Neural-network predictions for materials that may not exist:

actinium scandium oxide (AcScO3) (space group #62)
functional: ML-r2SCAN, quasi-harmonic to first order
mean linear thermal expansion coefficient at room temperature from r2SCAN: 7.8 ×10⁻⁶ K⁻¹

MoPd12ReTcW (space group #215)
functional: ML-r2SCAN, quasi-harmonic to first order
mean linear thermal expansion coefficient at room temperature from r2SCAN: 9.8 ×10⁻⁶ K⁻¹

Ca2PrHf4 intermetallic (space group #71)
functional: ML-r2SCAN, quasi-harmonic to first order
mean linear thermal expansion coefficient at room temperature from r2SCAN: 10.3 ×10⁻⁶ K⁻¹

AsCuO4Pb (space group #2)
functional: ML-r2SCAN, quasi-harmonic to first order
mean linear thermal expansion coefficient at room temperature from r2SCAN: 11.4 ×10⁻⁶ K⁻¹

Ga12Cu3Si3Ag (space group Imm2)
functional: ML-r2SCAN, quasi-harmonic to first order
mean linear thermal expansion coefficient at room temperature from r2SCAN: 16.5 ×10⁻⁶ K⁻¹

CoGeRhSi (space group #8)
functional: ML-DFT-r2SCAN
mean linear CTE at room temperature: 9.8 ×10⁻⁶ K⁻¹

Ti2ScC3 (space group Immm)
functional: ML-r2SCAN, quasi-harmonic to first order
mean linear thermal expansion coefficient at room temperature from r2SCAN: 6.8 ×10⁻⁶ K⁻¹

Al3GaLa5Ti2W3 (space group #164)
functional: ML-r2SCAN, quasi-harmonic to first order
mean linear thermal expansion coefficient at room temperature from r2SCAN: 9.2 ×10⁻⁶ K⁻¹

La2O3 (lanthanum oxide) (space group #206)
functional: ML-r2SCAN, quasi-harmonic to first order
mean linear thermal expansion coefficient at room temperature from r2SCAN: 7.4 ×10⁻⁶ K⁻¹

AgNO3 (space group P4332)
functional: ML-r2SCAN, quasi-harmonic to first order
mean linear thermal expansion coefficient at room temperature from r2SCAN: 24.0 ×10⁻⁶ K⁻¹

B2IrO6Rh (space group #148)
functional: ML-DFT-r2SCAN
mean linear CTE at room temperature: 4.0 ×10⁻⁶ K⁻¹

K3P (potassium phosphide) (space group #225)
functional: ML-r2SCAN+rVV10, quasi-harmonic to first order
mean linear thermal expansion coefficient at room temperature from r2SCAN: 37.5 ×10⁻⁶ K⁻¹

Zr2Al3V18Pd4 intermetallic (space group #140)
functional: ML-DFT-r2SCAN
mean linear CTE at room temperature: 8.6 ×10⁻⁶ K⁻¹

calcioaravaipaite (AlCa2F9Pb)
functional: ML-DFT-r2SCAN
mean linear CTE at room temperature: 18.2 ×10⁻⁶ K⁻¹

PtSnO4 (space group P2/m)
functional: ML-r2SCAN, quasi-harmonic to first order
mean linear thermal expansion coefficient at room temperature from r2SCAN: 4.1 ×10⁻⁶ K⁻¹

Ti2Pt intermetallic (space group #227)
functional: ML-r2SCAN, quasi-harmonic to first order
mean linear thermal expansion coefficient at room temperature from r2SCAN: 7.2 ×10⁻⁶ K⁻¹